A fitted model's guesses (not simulated directly)

At the ML-r2SCAN+rVV10 level, tetragonal AgAlTe2(110)/monoclinic SrBi2O4(100) (remark: this method failed a lab check) shows a work of separation per unit area of 0.43 J/m².

According to ML-r2SCAN+rVV10, tetragonal TaO2(110)/monoclinic ZrS3(001) (remark: this method failed a lab check) has a work of separation per unit area of 0.60 J/m².

According to ML-r2SCAN+rVV10, tetragonal Gd2BiO2(101)/cubic CaF2(110), fit 4 (remark: this method failed a lab check) has a work of separation per unit area of 0.91 J/m².

At the ML-r2SCAN+rVV10 level, I4/mmm Dy2O2Te(101) on R-3m RbLaO2(10-14) (remark: this method failed a lab check) shows a work of separation per unit area of 1.14 J/m².

According to ML-r2SCAN+rVV10, cubic CaSe(100)/rhombohedral BaTiF6(10-10) (remark: this method failed a lab check) has a work of separation per unit area of 0.39 J/m².

According to ML-r2SCAN+rVV10, orthorhombic BaSiN2(010)/cubic C(100) (remark: this method failed a lab check) has a work of separation per unit area of 0.92 J/m².

At the ML-r2SCAN+rVV10 level, cubic Au(111)/orthorhombic Sr2Ge(100) (remark: this method failed a lab check) shows a work of separation per unit area of 1.67 J/m².

According to ML-r2SCAN+rVV10, rhombohedral RbLaO2(10-14)/cubic C(100) (remark: this method failed a lab check) has a work of separation per unit area of 1.32 J/m².

At the ML-r2SCAN+rVV10 level, cubic CeO2(110)/orthorhombic Cu3PSe4(110) (remark: this method failed a lab check) shows a work of separation per unit area of 0.73 J/m².

According to ML-r2SCAN+rVV10, Fm-3m Rb2TeCl6(110) on I4/mcm Mo5Si3(110) (remark: this method failed a lab check) has a work of separation per unit area of 1.15 J/m².

At the ML-r2SCAN+rVV10 level, cubic Au(100)/rhombohedral YOF(0001) (remark: this method failed a lab check) shows a work of separation per unit area of 0.46 J/m².

According to ML-r2SCAN+rVV10, Pnnm FeP2(101) on Cmcm FeAl6(001) (remark: this method failed a lab check) has a work of separation per unit area of 3.15 J/m².

According to ML-r2SCAN+rVV10, trigonal Sb2Te(0001)/orthorhombic BaSi2O5(100) (remark: this method failed a lab check) has a work of separation per unit area of 0.22 J/m².

At the ML-r2SCAN+rVV10 level, orthorhombic Pd2B(101)/trigonal CaZn2As2(10-11), fit 3 (remark: this method failed a lab check) shows a work of separation per unit area of 1.39 J/m².

According to ML-r2SCAN+rVV10, cubic CuAu3(110)/hexagonal ZnO(11-20) (remark: this method failed a lab check) has a work of separation per unit area of 1.41 J/m².

According to ML-r2SCAN+rVV10, rhombohedral NiS(10-11)/hexagonal Ti3Al(0001), fit 2 (remark: this method failed a lab check) has a work of separation per unit area of 3.88 J/m².